## non-crystalline W51Na42Ni7 (at.%)
ML-r²SCAN results
remark: a learned potential made the glass; the modulus is about 15% above a fully relaxed glass's
elastic modulus: 42.9 GPa

## HfAl [Cmcm, no. 63]
ML-r²SCAN, from the Fermi surface results
mean free-carrier plasma frequency ωpl: 4.88 eV

## β-Al0.25In0.5Ga1.25O3/β-Al0.75In0.5Ga0.75O3 interface, pseudomorphic on β-Ga2O3(−201)
an ML model of a dielectric-dependent hybrid+SOC results
remark: this method failed a lab check
band offset VBM(β-Al0.25In0.5Ga1.25O3) − VBM(β-Al0.75In0.5Ga0.75O3): 0.08 eV

## Sr2Ga6O11 [Pnnm], (010) surface
ML-r²SCAN results
surface energy: 1.31 J m⁻²

## VO2F (vanadium dioxyfluoride) [Pba2, no. 32]
ML-r²SCAN+rVV10 results
predicted electronic band gap: 2.20 eV

## CoVAl2 [Fm-3m, no. 225]
ML-r²SCAN, from the Fermi surface results
mean free-carrier plasma frequency ωpl: 3.46 eV

## Sr7HgTe7 [P4/nmm]
ML-r²SCAN results
ε∞ (r2SCAN): 6.12

## BaHg3ZnS5 [P2_12_12_1, no. 19]
ML-r²SCAN+rVV10 results
ΔEf: -0.79 eV atom⁻¹

## Si0.54Ca0.38P0.08O0.664N0.664 glass
ML-r²SCAN+rVV10 results
remark: a learned potential made the glass
elastic modulus: 112 GPa

## In0.6875Ga0.3125As0.5Sb0.5/In0.6875Ga0.3125As0.625Sb0.375 interface, pseudomorphic on InAs(001)
ML-HSE06+SOC results
remark: this method failed a lab check
band offset VBM(In0.6875Ga0.3125As0.5Sb0.5) − VBM(In0.6875Ga0.3125As0.625Sb0.375): 0.08 eV

## In15Ge40Te36Se9 glass (at.%)
ML-r²SCAN+rVV10 results
remark: a learned potential made the glass
elastic modulus: 34.0 GPa

## interface between Sb (0001) and YF3 (010)
ML-r²SCAN+rVV10 with HSE06 band edges results
n-SBH: 3.97 eV

## Ba3ZnB5O10(AsO4) [Pmn21]
ML-r²SCAN results
static k value: 9.1

## K2Zn3GeP4 [C222, no. 21]
ML-r²SCAN+rVV10 results
elastic shear modulus: 24.2 GPa

## monolayer antimonene on W(110)
ML-r²SCAN+rVV10 with HSE06 band edges results
remark: this method failed a lab check
n-SBH: 0.88 eV

## Cu48AlSn15 [Fmm2, no. 42]
ML-r²SCAN results
predicted electronic band gap: 0.00 eV

## Sc2ZrTiO [P4/mmm]
ML-r²SCAN+rVV10, quasi-harmonic to first order results
αV/3 at 300 K (r2SCAN): 8.3 ×10⁻⁶ K⁻¹

## CaSi2S5 [I-42d, no. 122]
ML-GW (G₀W₀@HSE06) results
predicted electronic band gap: 5.00 eV

## tetragonal Bi2O2Se (103) covered by cubic NiSi2 (111)
ML-r²SCAN+rVV10 results
remark: this method failed a lab check
W_sep: 1.30 J m⁻²

## SrZrAs2(10-14) surface [R-3m, no. 166]
an ML model of the study of adsorption in HSE06+D4 (starting from r²SCAN+rVV10's structures) results
CO adsorption energy (HSE06+D4): -0.78 eV

## Ca in an hcp Co matrix (T = 400 K)
ML-r²SCAN results
GB segregation free energy: -1.40 eV

## YSc7Sn4(100) surface [Cm, no. 8]
ML-r²SCAN results
workfunction: 3.20 eV

## Ru (ruthenium) [P6_3/mmc, no. 194], dilute limit of Se doping
ML-r²SCAN results
E_sol relative to the pure solute element: 1.92 eV

## HfPdSi [Pnma, no. 62], pair of Pd_Si and Si_Pd antisite defects, charge: 0
ML-r²SCAN results
energy required to interchange two atoms on nearby lattice sites: 2.45 eV